Surrogate-model predictions

## V(110) on ReB₂(10−10) (rhenium diboride structure)
surrogate r²SCAN+rVV10 results
remark: this method has passed no lab check, and failed one on pairs that react
work of separation W_sep: 6.39 J m-2

## cubic VIr₃(100) on top of tetragonal TaMoN(001)
surrogate r²SCAN+rVV10 results
work of separation W_sep: 3.31 J m-2